These calculated values have been blurred a little, so none is exact

approximate HSE06 gives a strontium atom occupying a hafnium site paired with a hydrogen atom at an interstitial site in monoclinic HfO2 (remark: the host may rearrange around Sr_Hf–H_i(+1)) a ε(+1/-1) − E_V of 0.86 eV.

approximate HSE06 gives substitutional Sn on the Ga site paired with substitutional Sn on the Ga site at nearest-neighbour distance in wurtzite GaN a pair binding energy at total charge +2 of -0.26 eV.

approximate HSE06 gives the Al_Ga-Mg_Ga pair in β-Ga2O3 a ε(0/-1) referenced to the valence band edge of 0.55 eV.

approximate HSE06 gives Sn at a Si site next to an extra, interstitial C atom in silicon a location of ε(+1/0) above the valence band edge of 0.35 eV.

approximate HSE06 predicts that the Ti_Zr substitutional defect directly beside the O_i defect in baddeleyite (ZrO2) (remark: the host may rearrange around Ti_Zr–O_i(-3)) has a -2/-3 level relative to the VBM of 4.12 eV.

approximate HSE06 predicts that the C_N-Mg_Al complex in wurtzite AlN has a transition level above valence band (0/-1) of 1.48 eV.

approximate HSE06 gives Si replacing a C atom beside S substituting for C in 4H-SiC a complex binding energy for total charge +2 of 0.45 eV.

approximate HSE06 gives substitutional Ca on the Al sublattice next to Ge on the Al site in α-Al2O3 a binding energy for Ca_Al(-1) + Ge_Al(+1) → Ca_Al–Ge_Al(0) of 0.72 eV.